Estimated by a model fitted to DFT

CaF$_2$ (Fm$\bar{3}$m), zirconium–chlorine complex (Zr$_{\mathrm{Ca}}$–Cl$_{\mathrm{i}}$); ML-hybrid DFT (HSE06); binding energy of the complex for Zr$_{\mathrm{Ca}}^{+1}$ + Cl$_{\mathrm{i}}^{-1}$ ⇌ (Zr$_{\mathrm{Ca}}$-Cl$_{\mathrm{i}}$)$^{0}$ (> 0 is attractive) 1.1 eV
hexagonal GaN, hafnium–vacancy complex (Hf$_{\mathrm{Ga}}$–V$_{\mathrm{Ga}}$); ML-predicted hybrid DFT (HSE06); binding energy of the complex for Hf$_{\mathrm{Ga}}^{+1}$ + V$_{\mathrm{Ga}}^{-3}$ ⇌ (Hf$_{\mathrm{Ga}}$-V$_{\mathrm{Ga}}$)$^{-2}$ (> 0 is attractive) 1.88 eV
quartz (O$_2$Si) (P3$_2$21), calcium–copper complex (Ca$_{\mathrm{Si}}$–Cu$_{\mathrm{i}}$); ML-estimated hybrid DFT (HSE06); binding energy of the complex for Ca$_{\mathrm{Si}}^{-1}$ + Cu$_{\mathrm{i}}^{+1}$ ⇌ (Ca$_{\mathrm{Si}}$-Cu$_{\mathrm{i}}$)$^{0}$ (> 0 is attractive) 2.72 eV
α-quartz GeO2 (P3121), B on Ge's site next to Cu on Ge's site; ML-hybrid DFT (HSE06); binding energy of the complex for B$_{\mathrm{Ge}}^{-1}$ + Cu$_{\mathrm{Ge}}^{-1}$ ⇌ (B$_{\mathrm{Ge}}$-Cu$_{\mathrm{Ge}}$)$^{-2}$ (> 0 is attractive) 0.03 eV
c-BN, gallium–sodium complex (Ga$_{\mathrm{B}}$–Na$_{\mathrm{B}}$); ML-hybrid DFT (HSE06); binding energy of the complex for neutral defects (> 0 is attractive) 0.58 eV
hexagonal La$_2$O$_3$, nitrogen–fluorine complex (N$_{\mathrm{O}}$–F$_{\mathrm{i}}$); estimated hybrid DFT (HSE06); binding energy of the complex for E$_F$ at midgap (> 0 is attractive) 0 eV
monoclinic HfO$_2$ (P2$_1$/c), beryllium–carbon complex (Be$_{\mathrm{Hf}}$–C$_{\mathrm{O}}$); ML-predicted hybrid DFT (HSE06); binding energy of the complex for E$_F$ at midgap (> 0 is attractive) 4.56 eV
zinc-blende SeZn (F$\bar{4}$3m), phosphorus–sulfur complex (P$_{\mathrm{Se}}$–S$_{\mathrm{Se}}$); surrogate hybrid DFT (HSE06); binding energy of the complex for P$_{\mathrm{Se}}^{-1}$ + S$_{\mathrm{Se}}^{0}$ ⇌ (P$_{\mathrm{Se}}$-S$_{\mathrm{Se}}$)$^{-1}$ (> 0 is attractive) 0.11 eV
C (Fd$\bar{3}$m), palladium–potassium complex (Pd$_{\mathrm{C}}$–K$_{\mathrm{i}}$); estimated hybrid DFT (HSE06); binding energy of the complex for neutral defects (> 0 is attractive) 4.43 eV
4H-CSi, gold–scandium complex (Au$_{\mathrm{Si}}$–Sc$_{\mathrm{C}}$); ML-hybrid DFT (HSE06); binding energy of the complex for neutral defects (> 0 is attractive) 3.21 eV
α-Al2O3 (R-3c), Mg on Al's site next to Nb on Al's site; ML-estimated hybrid DFT (HSE06); binding energy of the complex for Mg$_{\mathrm{Al}}^{-1}$ + Nb$_{\mathrm{Al}}^{+1}$ ⇌ (Mg$_{\mathrm{Al}}$-Nb$_{\mathrm{Al}}$)$^{0}$ (> 0 is attractive) 0.56 eV
diamond cubic Si, antimony–manganese complex (Sb$_{\mathrm{Si}}$–Mn$_{\mathrm{i}}$); ML-hybrid DFT (HSE06); binding energy of the complex for Sb$_{\mathrm{Si}}^{+1}$ + Mn$_{\mathrm{i}}^{0}$ + e⁻ ⇌ (Sb$_{\mathrm{Si}}$-Mn$_{\mathrm{i}}$)$^{0}$ (> 0 is attractive) 0.2 eV
MgO (Fm$\bar{3}$m), manganese–phosphorus complex (Mn$_{\mathrm{Mg}}$–P$_{\mathrm{Mg}}$); estimated hybrid DFT (HSE06); binding energy of the complex for Mn$_{\mathrm{Mg}}^{0}$ + P$_{\mathrm{Mg}}^{-1}$ ⇌ (Mn$_{\mathrm{Mg}}$-P$_{\mathrm{Mg}}$)$^{-1}$ (> 0 is attractive) 1.04 eV
wurtzite AlN, lithium–manganese complex (Li$_{\mathrm{Al}}$–Mn$_{\mathrm{Al}}$); estimated hybrid DFT (HSE06); binding energy of the complex for E$_F$ at the VBM (> 0 is attractive) -0.01 eV
sinoite (N$_2$OSi$_2$), cadmium–zinc complex (Cd$_{\mathrm{Si}}$–Zn$_{\mathrm{Si}}$); ML-predicted hybrid DFT (HSE06); binding energy of the complex for Cd$_{\mathrm{Si}}^{-1}$ + Zn$_{\mathrm{Si}}^{-2}$ ⇌ (Cd$_{\mathrm{Si}}$-Zn$_{\mathrm{Si}}$)$^{-3}$ (> 0 is attractive) -0.87 eV
β-N$_4$Si$_3$ (P6$_3$/m), sodium–phosphorus complex (Na$_{\mathrm{Si}}$–P$_{\mathrm{Si}}$); ML-predicted hybrid DFT (HSE06); binding energy of the complex for neutral defects (> 0 is attractive) 5.08 eV
zinc-blende AsGa, calcium–zirconium complex (Ca$_{\mathrm{Ga}}$–Zr$_{\mathrm{Ga}}$); estimated hybrid DFT (HSE06); binding energy of the complex for neutral defects (> 0 is attractive) 1.65 eV
anatase O$_2$Ti, carbon–niobium complex (C$_{\mathrm{O}}$–Nb$_{\mathrm{Ti}}$); estimated hybrid DFT (HSE06); binding energy of the complex for neutral defects (> 0 is attractive) 0.74 eV
cubic CdTe, cadmium–germanium complex (Cd$_{\mathrm{Te}}$–Ge$_{\mathrm{Cd}}$); ML-estimated hybrid DFT (HSE06); binding energy of the complex for neutral defects (> 0 is attractive) 1.17 eV
zinc-blende Si$_{0.5}$Ge$_{0.5}$, gallium–niobium complex (Ga$_{\mathrm{Si}}$–Nb$_{\mathrm{Si}}$), compositionally ordered alloy; ML-predicted hybrid DFT (HSE06); binding energy of the complex for E$_F$ at the VBM (> 0 is attractive) 0.31 eV
monoclinic ZrO2 (P21/c), Cd on Zr's site next to La on Zr's site; ML-hybrid DFT (HSE06); binding energy of the complex for Cd$_{\mathrm{Zr}}^{0}$ + La$_{\mathrm{Zr}}^{-1}$ ⇌ (Cd$_{\mathrm{Zr}}$-La$_{\mathrm{Zr}}$)$^{-1}$ (> 0 is attractive) 0.87 eV
rhombohedral perovskite AlLaO$_3$, silver–iron complex (Ag$_{\mathrm{La}}$–Fe$_{\mathrm{Al}}$); ML-estimated hybrid DFT (HSE06); binding energy of the complex for Ag$_{\mathrm{La}}^{-2}$ + Fe$_{\mathrm{Al}}^{-1}$ ⇌ (Ag$_{\mathrm{La}}$-Fe$_{\mathrm{Al}}$)$^{-3}$ (> 0 is attractive) -0.08 eV
GaInO$_4$Zn (P2/m), indium–vacancy complex (In$_{\mathrm{O}}$–V$_{\mathrm{Ga}}$), compositionally ordered alloy; ML-hybrid DFT (HSE06); binding energy of the complex for neutral defects (> 0 is attractive) 7.04 eV
2H-MoS2 (P63/mmc), Hf on Mo's site next to W on Mo's site; ML-predicted hybrid DFT (HSE06); binding energy of the complex for Hf$_{\mathrm{Mo}}^{-2}$ + W$_{\mathrm{Mo}}^{0}$ ⇌ (Hf$_{\mathrm{Mo}}$-W$_{\mathrm{Mo}}$)$^{-2}$ (> 0 is attractive) -0.1 eV